Estimates only: a machine-learned model predicted what each named method would give, and no value below is a calculation or measurement. Some random noise has been added.

The ML-predicted HSE06 result for the total binding energy of a monovacancy with three Sn and one B substituted in its first shell in germanium (remark: all defects neutral) is 1.42 eV.
The short answer is that the ML-predicted HSE06 pairwise binding energy for the first-neighbour pair formed by an extra W atom between lattice sites and Sn substituting for Ti in anatase TiO2 (remark: all defects neutral) is about -0.1 eV.
For Ga substituting for Ge at the ZrC/Ge(110) interface (remark: an idealized interface), ML-predicted r2SCAN gives the interfacial segregation energy as -0.72 eV.
Applied to rutile-type OsO2(101) coated with Ag(111), with 2.0 atoms of H per square nanometre at the boundary (remark: not checked against measurements), ML-predicted r2SCAN gives the work of separation (relaxed separated slabs minus the joined interface, per unit area, with the impurity on its preferred side) as 0.5 J/m².
Next is the Cu(111)-on-HfO2(111) (baddeleyite structure) interface carrying H at 0.67 monolayer coverage (remark: this method failed a lab check: a work of adhesion's change between two substrates), where ML-predicted r2SCAN+rVV10 puts the work of separation (relaxed separated slabs minus the joined interface, per unit area, with the impurity on its preferred side) at 0.4 J/m².
The table lists the ML-predicted HSE06 binding energy (separated minus paired, all defects neutral) for a single Li interstitial paired with a single Re atom replacing Si at nearest-neighbour distance in SiGe (F-43m) as about 1.4 eV.
